Learned estimates of DFT results:

We ran ML-r²SCAN with HSE06 band edges on the Si(110)–RuB₂ interface, with segregated Al (remark: this method failed a lab check) and found that its Schottky barrier height for electrons is 0.57 eV.
When the InP(110)–Pd₂Si interface is calculated with ML-r²SCAN with HSE06 band edges (remark: this method failed a lab check), the Schottky barrier height for electrons is 0.36 eV.
We ran ML-r²SCAN with HSE06 band edges on the GaP(001)–Mo₂B interface (remark: this method failed a lab check) and found that its Schottky barrier height for electrons is 1.13 eV.
We ran ML-r²SCAN with HSE06 band edges on the SiGe(001)–Zr₃Au interface (remark: this method failed a lab check) and found that its Schottky barrier height for electrons is 0.42 eV.
We ran ML-r²SCAN with HSE06 band edges on the CdS(0001)–Zr₂Pd interface (remark: this method failed a lab check) and found that its Schottky barrier height for electrons is -0.31 eV.
We ran ML-r²SCAN with HSE06 band edges on the Si(001)–ErAu₂ interface, with segregated Ti (remark: this method failed a lab check; 4f levels left out) and found that its Schottky barrier height for electrons is 0.28 eV.
We ran ML-r²SCAN with HSE06 band edges on the InAlAs₂(001)–Ir₂Si interface (remark: this method failed a lab check) and found that its Schottky barrier height for electrons is 0.62 eV.
When the ZnS(110)–TiZn₂ interface is calculated with ML-r²SCAN with HSE06 band edges (remark: this method failed a lab check), the Schottky barrier height for electrons is 1.28 eV.
When the InAlAs₂(110)–Rh₂Sb interface is calculated with ML-r²SCAN with HSE06 band edges (remark: this method failed a lab check), the Schottky barrier height for electrons is 0.60 eV.
When Ta3Sn on β-Ga2O3(100) is calculated with ML-r²SCAN with HSE06 band edges (remark: this method failed a lab check), the Schottky barrier height for electrons is 0.45 eV.
We ran ML-r²SCAN with HSE06 band edges on Ti5Si3 on β-Ga2O3(100) (remark: this method failed a lab check) and found that its Schottky barrier height for electrons is 0.14 eV.
When the CdZnTe₂(001)–Zr₂Pd interface is calculated with ML-r²SCAN with HSE06 band edges (remark: this method failed a lab check), the Schottky barrier height for electrons is 0.62 eV.
We ran ML-r²SCAN with HSE06 band edges on the SiGe(001)–FeAl interface (remark: this method failed a lab check) and found that its Schottky barrier height for electrons is 0.58 eV.
We ran ML-r²SCAN with HSE06 band edges on the 4H-SiC(0001̄)–MgPd interface (remark: this method failed a lab check) and found that its Schottky barrier height for electrons is 1.67 eV.
We ran ML-r²SCAN with HSE06 band edges on the c-BN(001)–Zr₂Si interface (remark: this method failed a lab check) and found that its Schottky barrier height for electrons is 3.26 eV.
We ran ML-r²SCAN with HSE06 band edges on the Si(111)–Er₅Si₃ interface, with segregated Te (remark: this method failed a lab check; 4f levels left out) and found that its Schottky barrier height for electrons is 0.29 eV.
When the Ge(111)–CaAl₂ interface is calculated with ML-r²SCAN with HSE06 band edges (remark: this method failed a lab check), the Schottky barrier height for electrons is 0.48 eV.
When NbAl3 on O-terminated diamond(001) is calculated with ML-r²SCAN with HSE06 band edges (remark: this method failed a lab check), the Schottky barrier height for electrons is 3.14 eV.
When the Ge(110)–ErGa₃ interface is calculated with ML-r²SCAN with HSE06 band edges (remark: this method failed a lab check; 4f levels left out), the Schottky barrier height for electrons is 0.49 eV.
We ran ML-r²SCAN with HSE06 band edges on the β-Ga₂O₃(100)–Lu₃Si₅ interface (remark: this method failed a lab check) and found that its Schottky barrier height for electrons is 0.00 eV.
When the GaN(0001)–RhPb₂ interface is calculated with ML-r²SCAN with HSE06 band edges (remark: this method failed a lab check), the Schottky barrier height for electrons is 0.63 eV.
We ran ML-r²SCAN with HSE06 band edges on the ZnO(0001̄)–TiCu interface (remark: this method failed a lab check) and found that its Schottky barrier height for electrons is -0.02 eV.
We ran ML-r²SCAN with HSE06 band edges on RuB2 on GaN(10-10) (remark: this method failed a lab check) and found that its Schottky barrier height for electrons is 0.63 eV.
When LuSi on In2AsP(001) is calculated with ML-r²SCAN with HSE06 band edges (remark: this method failed a lab check), the Schottky barrier height for electrons is -0.23 eV.